Estimates from a network trained on simulations for possibly hypothetical materials (not calculations)

Compound; Functional; n-SBH [eV]
Cu(111) on BaSO4(001) (baryte structure); ML-r2SCAN+rVV10 with HSE06 band edges; 4.18
Bi2O3(−101) with a Ni(001) overlayer; ML-r2SCAN+rVV10 with HSE06 band edges; 1.48
Sc2Si2O7(110) with an Al(111) overlayer; ML-r2SCAN+rVV10 with HSE06 band edges; 1.36
rutile-type TiO2(101) with a Hf(0001) overlayer; ML-r2SCAN+rVV10 with HSE06 band edges; 0.33
Co(0001) on YAlO3(001) (orthorhombic perovskite structure); ML-r2SCAN+rVV10 with HSE06 band edges; 3.40
Ir(001) on InTaO4(010) (wolframite structure); ML-r2SCAN+rVV10 with HSE06 band edges; 1.95
YF3(111) with a Cu(111) overlayer; ML-r2SCAN+rVV10 with HSE06 band edges; 4.29
Li-terminated LiAlO2(101) with a Fe(110) overlayer; ML-r2SCAN+rVV10 with HSE06 band edges; 2.19
Li2CO3(001) with an In(101) overlayer; ML-r2SCAN+rVV10 with HSE06 band edges; 3.33
Y2O3(110) with a CuPd(110) overlayer; ML-r2SCAN+rVV10 with HSE06 band edges; 2.82
Pt3Sn(111) on CdF2(111) (fluorite structure); ML-r2SCAN+rVV10 with HSE06 band edges; 0.90
Pd(111) on MoO3(100) (molybdite structure); ML-r2SCAN+rVV10 with HSE06 band edges; 0.40